Task: estimate the ML model of a learned potential result for 66.3SiO2-11.8Al2O3-15.4MgO-6.5Ta2O5 glass (mol%).
Answer: density 3.03 g cm⁻³

Q: What does ML-r²SCAN give for Be2BO3Cl (R-3c, no. 167)?
A: The conduction-band effective mass is 0.58 m₀.

Task: estimate the ML-HSE06 result for WLuGeO6 (P-31c, no. 163).
Answer: predicted E_g 1.76 eV

Q: What does ML-HSE06 give for Co7K4O14 (R3, no. 146)?
A: The optical permittivity ε_opt is 4.86.